In2MnAg4Ca (space group P321) | ML-r2SCAN | enthalpy of formation -0.17 eV atom⁻¹